# Neural-network predictions for materials that may not exist (not calculations)

When the In0.6875Al0.0625Ga0.25As/GaAs0.875P0.125 interface, strained to GaAs (001) is calculated with ML-HSE06 with spin–orbit coupling (remark: this method failed a lab check), the conduction band offset (second layer relative to the first layer) is 0.50 eV.
When a monoclinic Li3Sr2NbN4(10-1) slab [C2/c] (from the bulk band edges) is calculated with ML-r2SCAN, the E_vac − E_VBM is 2.52 eV.
When SrSnO3/LaScO3 on PrScO3(001) is calculated with an ML model of a dielectric-dependent hybrid with spin–orbit coupling (remark: this method failed a lab check), the conduction band offset (second layer relative to the first layer) is 2.52 eV.
When amorphous Ge39Ga13S33Te15 is calculated with ML-r2SCAN+D3 (remark: a learned potential made the glass), the energy of formation is -0.19 eV/atom.
We ran ML-r2SCAN with HSE06 band edges on the aluminum self-interstitial (Al_i) in rhombohedral AgAlO2 [R-3m] (remark: further charges may be stable) and found that its ε(1+/0) − Ev is 2.51 eV.
When PbGeO3/YAlO3 on Ba0.5Pb0.5TiO3(001) is calculated with an ML model of a dielectric-dependent hybrid with spin–orbit coupling (remark: this method failed a lab check), the valence band offset (first layer relative to the second layer) is 0.91 eV.
We ran ML-r2SCAN with hybrid band edges on amorphous Al0.5Ta0.5O1.45N0.36 on SiGe (remark: a learned potential made the glass; this method failed a lab check) and found that its conduction band offset (CBO, the insulator minus the semiconductor) is 0.98 eV.
We ran ML-r2SCAN on the (111) surface of WO2F2 [Pmc21] and found that its E_vac − E_VBM is 9.18 eV.
When amorphous B46Fe40Al14 is calculated with ML-r2SCAN (remark: a learned potential made the glass), the mass density (ρ) is 5.73 g/cc.
We ran ML-r2SCAN+rVV10 with HSE06 band edges on SnO monolayer contacted by Ir(100) (remark: this method failed a lab check) and found that its n-type Schottky barrier height is 2.09 eV.
When amorphous Se63As19Ga18 is calculated with an ML model of a learned potential, the mass density (ρ) is 4.44 g/cc.
When the oxygen self-interstitial (O_i) in monoclinic C13H11N7O3 [P2/c] is calculated with ML-HSE06 (remark: further charges may be stable), the ε(0/1-) − Ev is 2.48 eV.
When amorphous C26Si74 (density 2.564 g/cm³) is calculated with ML-r2SCAN+rVV10 (remark: a learned potential made the glass), the elastic modulus is 166 GPa.
When monoclinic P6H16S3OF2 [P2_1/c] is calculated with ML-HSE06, the ε_inf is 2.69.
When a monoclinic Ba6Hf4V6O29(10-2) slab [P2_1/c] (from the bulk band edges) is calculated with ML-HSE06, the E_vac − E_VBM is 7.52 eV.
We ran ML-r2SCAN on rhombohedral CsPtTi2 [R-3m] and found that its E_f is -0.28 eV/atom.
We ran ML-r2SCAN+rVV10 on a neutral vacant sulfur site (Vac_S) in monoclinic InAuS [C2/m] (S-rich) and found that its formation enthalpy is 2.35 eV.
When hydrogen at an interstitial site (H_i) in monoclinic Rb2CeSnSe4 [Pm] is calculated with ML-r2SCAN+rVV10 with HSE06 band edges (remark: further charges may be stable), the ε(1+/0) − Ev is 0.66 eV.
When Nd on Pd's site in V2Pd3Se8 [P41212] is calculated with ML-DD-RSH-CAM (remark: further charges may be stable; 4f levels left out), the ε(1+/0) − Ev is 0.79 eV.
We ran ML-GW (G0W0 from r2SCAN) on monoclinic Zn3OSe2 [Cc] and found that its predicted energy band gap is 2.11 eV.
We ran ML-HSE06 on a triclinic CuSr2(AsO4)2(011) slab [P-1] (from the bulk band edges) and found that its E_vac − E_VBM is 6.79 eV.
When orthorhombic La4BN2 [Cmcm] is calculated with ML-r2SCAN, the resistivity ρ at 300 K is 157 uOhm cm.
We ran ML-HSE06 with spin–orbit coupling on the Al0.75Ga0.25As/GaAs0.125P0.625Sb0.25 interface, strained to GaAs (001) (remark: this method failed a lab check) and found that its valence band offset (first layer relative to the second layer) is -0.53 eV.
When a neutral Ir vacancy in ZrRuIrGa [F-43m] (Ir-rich) is calculated with ML-r2SCAN, the formation enthalpy is 1.39 eV.
We ran ML-r2SCAN on tetragonal ZrSiS [P4/nmm] and found that its resistivity ρ at 300 K is 20.7 uOhm cm.
We ran ML-r2SCAN on a monoclinic Sc6SiS3Se2(131) slab [C2/m] and found that its work function is 3.09 eV.
We ran ML-r2SCAN+rVV10 on triclinic C17H20BGaS [P-1] and found that its electron effective mass is 5.1 mₑ.
We ran ML-r2SCAN+rVV10 on 2L-ZrSiBr (remark: this method failed a lab check) and found that its interfacial work of separation is 0.304 J m⁻².
When ZrN on Ge(110) is calculated with ML-r2SCAN with HSE06 band edges (remark: this method failed a lab check), the n-type Schottky barrier height is 0.66 eV.
We ran ML-r2SCAN+rVV10 on cubic NaH(100) deposited on tetragonal BaTiO3(100) (remark: this method failed a lab check) and found that its separation work is 1.36 J m⁻².
When the (110) surface of ThMgRh2 [Fm-3m] is calculated with ML-r2SCAN, the work function is 3.32 eV.
We ran ML-r2SCAN+rVV10 on a tetragonal CaSnF4(001) slab [P4/nmm] and found that its surface energy is 0.21 J m⁻².